Values estimated by a neural network (not first-principles results).

| compound | space group | case | theory | remark | ionization energy [eV] |
|---|---|---|---|---|---|
| Ge₅K₂Ni₃O₁₄(10-2) | No. 2 | from the bulk band edges | ML-HSE | - | 6.92 |
| C₁₀H₁₇BN₄O₅(001) | No. 4 | from the bulk band edges | ML-HSE | - | 6.49 |
| Ge₃MgSe₁₂Sr₈(211) | No. 122 | from the bulk band edges | ML-r²SCAN+rVV10 | - | 4.49 |
| GaO₇ScSrZn₃(0001) | No. 186 | from the bulk band edges | ML-HSE | - | 5.67 |
| Sr₂NH (strontium nitride hydride) | No. 166 | (0001) surface plane, from the bulk band edges | ML-HSE | - | 4.18 |
| SrPbF₆ (strontium hexafluoroplumbate(IV)) | No. 166 | (10-11) surface plane, from the bulk band edges | ML-HSE | - | 10.88 |
| BaO₅Pt₂(11-20) | No. 187 | from the bulk band edges | ML-HSE | - | 6.34 |
| Fr₂KSb(110) | No. 135 | from the bulk band edges | ML-r²SCAN+rVV10 | - | 1.93 |
| Cd₄S₃Te(100) | No. 8 | from the bulk band edges | ML-HSE | - | 5.88 |
| Au₂CaF₈(100) | No. 12 | from the bulk band edges | ML-HSE | - | 9.95 |
| BiO₄Ti(01-1) | No. 2 | from the bulk band edges | ML-HSE | - | 7.07 |
| As₂O₂₇P₄Zr₆(001) | No. 44 | from the bulk band edges | ML-r²SCAN | - | 8.24 |
| O₈Rb₂Ru₂V(011) | No. 19 | from the bulk band edges | ML-r²SCAN+U | - | 5.08 |
| Ba₈Mn₈O₂₁(11-1) | No. 5 | from the bulk band edges | ML-HSE | - | 4.34 |
| Ca₂NCl (calcium nitride chloride) | No. 166 | (0001) surface plane, from the bulk band edges | ML-HSE | - | 6.01 |
| BaTb2O4 | Pnma | (101) surface, from the bulk band edges | ML-r²SCAN | 4f levels left out | 4.81 |
| BiBrClF₁₆K₅(010) | No. 2 | from the bulk band edges | ML-HSE | - | 8.29 |
| Lu₄O₅(102) | No. 24 | from the bulk band edges | ML-HSE | - | 3.20 |
| As₄InK(100) | No. 43 | from the bulk band edges | ML-HSE | - | 4.36 |
| RhAuF4 | P212121 | (001) surface, from the bulk band edges | ML-r²SCAN | - | 7.07 |
| ZnF₂ (zinc difluoride) | No. 225 | (111) surface plane, from the bulk band edges | ML-HSE | - | 10.12 |
| VSe2 | P63/mmc | (10-12) surface, from the bulk band edges | ML-r²SCAN+rVV10 | - | 5.45 |
| AcF₃ (actinium trifluoride) | No. 194 | (0001) surface plane, from the bulk band edges | ML-HSE | - | 9.84 |
| MoO₄Sc(311) | No. 65 | from the bulk band edges | ML-r²SCAN+U | - | 6.18 |